A machine-learned model estimated all of the following values to approximate the stated functional; they are not calculations or measurements. Some random noise has been added.

Method: surrogate HSE06 hybrid DFT; property: binding energy (energy cost of separating the pair) for neutral defects; structure: the Pt–Bi complex (Ptᵢ–Bi_O) in InGaZnO₄ (P2/m, #10, an ordered alloy); value: about 2.3 eV.
Based on surrogate HSE06 hybrid DFT, the pair binding strength (energy by which the neutral pair lies below its separate neutral constituents) for monolayer MoSe2 containing substitutional In on the Mo site and the Zr-on-Mo substitution as nearest neighbours is estimated at 1.0 eV.
In surrogate HSE06 hybrid DFT, the binding energy (positive if they attract) (between neutral defects) associated with the lithium–vacancy complex (Li$_\text{i}$–Vac$_\text{Ge}$) in α-quartz germania is about 4.34 eV.
The binding energy (neutral defects, > 0 is attractive) obtained with surrogate HSE06 hybrid DFT for a defect pair of an As-on-O substitution and a Fe-on-Si substitution in alpha-quartz silicon(IV) oxide (P3₂21) is 2.8 eV.
Result for a pair made of an interstitial Al atom and an interstitial Ta atom in zinc-blende ZnS, surrogate HSE06 hybrid DFT level, complex binding energy (isolated defects minus complex) for neutral pair from neutral constituents: 2.0 eV.
Note that the surrogate HSE06 hybrid DFT binding energy Eb (positive means attraction) for neutral defects for the Se_{O}-Li_{i} complex in bixbyite In2O3 (Ia-3) is about 0.0 eV.
Entry for chlorine at an interstitial site neighboring carbon at an interstitial site in tetragonal OSn: surrogate HSE06 hybrid DFT complex binding energy (neutral defects, positive means attraction) = 0.3 eV.
The table lists the surrogate HSE06 hybrid DFT E<sub>bind</sub> (positive = bound) for neutral pair from neutral constituents for Se on N's site next to interstitial N in BN (F-43m) as about 3.4 eV.
For Bi on O's site next to interstitial Zr in cubic Y2O3 (Ia-3), the surrogate HSE06 hybrid DFT complex binding energy for neutral defects (isolated defects minus complex) is 3.7 eV.
The surrogate HSE06 hybrid DFT value of the association energy (isolated defects minus complex) for neutral pair from neutral constituents for a Sb–Ag defect pair (Sb_Si–Agᵢ) in β-trisilicon tetranitride is about 0.9 eV.
Evaluating the pair binding energy for neutral pair from neutral constituents (isolated defects minus complex) for a complex of a scandium interstitial and an arsenic vacancy defect in cubic BAs (F-43m, No. 216) with surrogate HSE06 hybrid DFT gives about 4.04 eV.
We report the surrogate HSE06 hybrid DFT E_b for neutral pair from neutral constituents (positive means attraction) for the P-Fe pair (P_O–Fe_i) in corundum (Al2O3) as about 5.1 eV.
Note that the surrogate HSE06 hybrid DFT complex binding energy (neutral pair from neutral constituents, isolated defects minus complex) for interstitial B next to interstitial C in α-quartz SiO2 (P3221) is about 3.88 eV.
The entry for the (Se_{O}–B_{i}) defect complex in rutile TiO2 records the surrogate HSE06 hybrid DFT pairing energy (neutral defects, energy released on pairing) as about -0.31 eV.
The entry for a nearest-neighbor V_O–B_Zr pair in monoclinic zirconium(IV) oxide (P2_1/c) records the surrogate HSE06 hybrid DFT association energy (neutral defects, positive = bound) as about 3.5 eV.
This section concerns a complex of manganese at an interstitial site and phosphorus at the germanium position in tetragonal germanium dioxide, whose binding energy of the complex for neutral pair from neutral constituents (positive = bound) in surrogate HSE06 hybrid DFT is about 1.1 eV.
Surrogate HSE06 hybrid DFT puts the binding energy for neutral defects (> 0 is attractive) for the S-Cd pair (S_i–Cd_In) in indium gallium zinc oxide (No. 10, chemically ordered alloy) at about 1.4 eV.
If surrogate HSE06 hybrid DFT is used for an Y–N defect pair (Y_C–Nᵢ) in cubic diamond (C), the resulting binding energy (positive if they attract) (between neutral defects) is about 3.4 eV.
